- P<sub>2</sub>S<sub>3</sub> (space group No. 14), P vacancy (VP): ML-HSE06 (remark: further charges may be stable) transition level above valence band (+1/0) 1.09 eV
- Ba3AsN (space group P63/mmc), interstitial N: ML-HSE06 (remark: further charges may be stable) transition level above valence band (+1/0) 0.66 eV
- Na3VO3S (space group P21/m), V vacancy: ML-DD-RSH-CAM (remark: further charges may be stable) transition level above valence band (+1/0) 3.99 eV
- Sr<sub>3</sub>Ti<sub>2</sub>O<sub>7</sub> (space group No. 36), native O interstitial (O<sub>i</sub>): ML-r2SCAN with HSE06 band edges (remark: further charges may be stable) transition level above valence band (+1/0) 1.00 eV
- ScTaO<sub>4</sub> (space group No. 30), Ti substituting for Ta (TiTa): ML-r2SCAN with HSE06 band edges (remark: further charges may be stable) transition level above valence band (+1/0) 0.82 eV
- GaAl<sub>3</sub>O<sub>6</sub> (space group No. 2), F substituting for O (FO): ML-HSE06 (remark: further charges may be stable) transition level above valence band (+1/0) 5.25 eV
- AsP (space group No. 36), native As interstitial (As<sub>i</sub>): ML-HSE06 (remark: further charges may be stable) transition level above valence band (+1/0) 0.55 eV
- Ag8SiSe6 (space group Pm), Si on Ag's site: ML-HSE06 (remark: further charges may be stable) transition level above valence band (+1/0) 1.08 eV
- InAs (space group F-43m), Pd on In's site: ML-r2SCAN+rVV10 with HSE06 band edges (remark: further charges may be stable) transition level above valence band (+1/0) 0.14 eV
- Mg<sub>3</sub>HgSe<sub>4</sub> (space group No. 215), Al substituting for Mg (AlMg): ML-r2SCAN with HSE06 band edges (remark: further charges may be stable) transition level above valence band (+1/0) 2.30 eV
- GeSe<sub>2</sub> (space group No. 122), I substituting for Se (ISe): ML-HSE06 (remark: further charges may be stable) transition level above valence band (+1/0) 1.44 eV
- K<sub>2</sub>CdO<sub>2</sub> (space group No. 60), N substituting for O (NO): ML-HSE06 (remark: further charges may be stable) transition level above valence band (+1/0) 0.75 eV